{"compound": "La2ThS5", "space_group": "Pnma", "method": "ML-r2SCAN shifted to the HSE06 gap", "ideal PCE at 0.5 μm absorber thickness (direct transitions only) [%]": 6.3}
{"compound": "Ta8Al3V4Ga3N6", "space_group": "Pm", "method": "ML-DFT-r2SCAN", "B/G": 1.80}
{"compound": "LaScSb2", "space_group": "P4/mmm", "method": "ML-r2SCAN+rVV10", "best-axis ρλ [×10⁻¹⁶ Ω m²]": 63.7}
{"compound": "Mg2Ba2Zn3", "space_group": "R-3m", "method": "ML-DFT-r2SCAN", "dip position in the reflection spectrum [nm]": 534}
{"compound": "BeNiAl4O8", "space_group": "R-3m", "method": "ML-r2SCAN+U shifted to the HSE06 gap", "ideal PCE at 0.5 μm absorber thickness (direct transitions only) [%]": 0.1}
{"compound": "Rh4Pt5Cu", "space_group": "P4/mmm", "system": "(110) surface", "method": "ML-DFT-r2SCAN", "direction-averaged surface stress (tensile positive) [N/m]": 2.87}
{"compound": "Sr9Cu2Ge2N3", "space_group": "I4/mmm", "method": "ML-DFT-r2SCAN", "33 component of the elastic stiffness tensor in Voigt notation [GPa]": 90}
{"compound": "BaFeSi4O10", "space_group": "P4/ncc", "method": "ML-r2SCAN+U shifted to the HSE06 gap", "refractive index at 589 nm for light polarized along c": 1.64}
{"compound": "Hf8N4Se", "space_group": "F-43m", "method": "ML-DFT-r2SCAN", "11 component of the elastic stiffness tensor in Voigt notation [GPa]": 288}
{"compound": "HfTaRuRh", "space_group": "F-43m", "method": "ML-DFT-r2SCAN", "lowest plasmon energy ħω_pl [eV]": 13.7}
{"compound": "Mg6Sb2C", "space_group": "Fm-3m", "method": "ML-DFT-r2SCAN", "lowest plasmon energy ħω_pl [eV]": 13.9}
{"compound": "Bi3Tb4S8", "space_group": "Ama2", "method": "ML-DFT-r2SCAN", "reflectivity at 650 nm [%]": 29.2}
{"compound": "Pb5Zr4TiO15", "space_group": "Cm", "system": "Bi on Pb's site, in the growth that favours it most", "method": "ML-r2SCAN with HSE06 band edges", "remark": "further charges may be stable", "defect formation energy ΔHD,q (q = -1, EF = EV) [eV]": 4.98}
{"compound": "CrFe2Ir", "space_group": "I4/mmm", "method": "ML-DFT-r2SCAN", "best-axis ρλ [×10⁻¹⁶ Ω m²]": 8.5}
{"compound": "C10H8BrN3O4", "space_group": "P21", "method": "ML-DFT-r2SCAN", "Eg (r2SCAN, no SOC) [eV]": 2.17}
{"compound": "Sc4Rh2AuGa", "space_group": "R-3m", "method": "ML-DFT-r2SCAN", "lowest plasmon energy ħω_pl [eV]": 12.9}